Approximate values: calculated results with some random noise added.

Within the approximate HSE06 approximation, the binding energy of the complex (energy cost of separating the pair) for (Hf$_{\mathrm{Ga}}$-Zr$_{\mathrm{Ga}}$)$^{+2}$ formed from Hf$_{\mathrm{Ga}}^{+1}$ + Zr$_{\mathrm{Ga}}^{+1}$ for a zirconium-for-gallium substitution neighboring a hafnium-for-gallium substitution in beta-Ga$_{2}$O$_{3}$ (C2/m) takes the value -0.26 eV.
System: Zn on Ga's site next to interstitial F in wurtzite GaN (P63mc) (remark: Zn_Ga–F_i can rearrange into a lower defect; F_i can rearrange into a lower defect); functional: approximate HSE06; binding energy of the complex (energy cost of separating the pair) for (Zn$_{\mathrm{Ga}}$-F$_{\mathrm{i}}$)$^{0}$ formed from Zn$_{\mathrm{Ga}}^{-1}$ + F$_{\mathrm{i}}^{+1}$: about 0.66 eV.
With approximate HSE06, the binding energy of the complex (energy cost of separating the pair) for Fermi energy at the conduction band edge for a zirconium-for-yttrium substitution neighboring a silicon-for-yttrium substitution in bixbyite Y$_{2}$O$_{3}$ (remark: some electrons of Si_Y(-2) may be the host's own) is about 0.53 eV.
If you need the binding energy of the complex (energy cost of separating the pair) for Fermi energy at the valence band edge for oxygen at an interstitial site neighboring substitutional platinum in Si-I, approximate HSE06 gives about 0.06 eV.
The approximate HSE06 result for the binding energy of the complex (energy cost of separating the pair) for (Li$_{\mathrm{Mg}}$-Na$_{\mathrm{Mg}}$)$^{-2}$ formed from Li$_{\mathrm{Mg}}^{-1}$ + Na$_{\mathrm{Mg}}^{-1}$ of a sodium-for-magnesium substitution neighboring a lithium-for-magnesium substitution in B1 MgO is about -0.8 eV.
The approximate HSE06 value of the binding energy of the complex (energy cost of separating the pair) for (Zn$_{\mathrm{In}}$-Va$_{\mathrm{In}}$)$^{-4}$ formed from Zn$_{\mathrm{In}}^{-1}$ + Va$_{\mathrm{In}}^{-3}$ for a vacant indium site neighboring a zinc-for-indium substitution in bixbyite In$_{2}$O$_{3}$ (remark: Zn_In–v_In(-4) may not be converged) is about -0.72 eV.
Entry for an oxygen-for-nitrogen substitution neighboring a magnesium-for-boron substitution in c-BN: approximate HSE06 binding energy of the complex (energy cost of separating the pair) for Fermi energy at mid-gap = about 2.48 eV.
For a vacant arsenic site neighboring a beryllium-for-boron substitution in cubic BAs (F$\bar{4}$3m) (remark: Be_B–v_As(-1) can rearrange into a lower defect; Be_B–v_As can rearrange into a lower defect; v_As(0) can rearrange into a lower defect), we find the approximate r²SCAN binding energy of the complex (energy cost of separating the pair) for (Be$_{\mathrm{B}}$-Va$_{\mathrm{As}}$)$^{-1}$ formed from Be$_{\mathrm{B}}^{-1}$ + Va$_{\mathrm{As}}^{0}$ to be 0.8 eV.
Q: What is the approximate HSE06 binding energy of the complex (energy cost of separating the pair) for (Zn$_{\mathrm{In}}$-Zn$_{\mathrm{In}}$)$^{0}$ formed from Zn$_{\mathrm{In}}^{-1}$ + Zn$_{\mathrm{In}}^{-1}$ + 2 h⁺ for Zn on In's site next to Zn on In's site in zinc-blende InP (F-43m) (remark: the host may rearrange around Zn_In–Zn_In(0))? A: about 0.02 eV.
For a chlorine-for-oxygen substitution neighboring a carbon-for-oxygen substitution in monoclinic Ga$_{2}$O$_{3}$, the approximate HSE06 binding energy of the complex (energy cost of separating the pair) for (C$_{\mathrm{O}}$-Cl$_{\mathrm{O}}$)$^{+1}$ formed from C$_{\mathrm{O}}^{0}$ + Cl$_{\mathrm{O}}^{+1}$ is about 0.12 eV.
With approximate HSE06, the binding energy of the complex (energy cost of separating the pair) for Fermi energy at the conduction band edge for hydrogen at an interstitial site neighboring a vacant carbon site in 3C-SiC is 1.7 eV.
The predicted binding energy of the complex (energy cost of separating the pair) for (Mg$_{\mathrm{B}}$-Mg$_{\mathrm{B}}$)$^{+1}$ formed from Mg$_{\mathrm{B}}^{0}$ + Mg$_{\mathrm{B}}^{+1}$ for a magnesium-for-boron substitution neighboring a magnesium-for-boron substitution in h-BN (remark: the host may rearrange around Mg_B–Mg_B(+1); Mg_B–Mg_B can rearrange into a lower defect), using approximate r²SCAN, is about 2.4 eV.
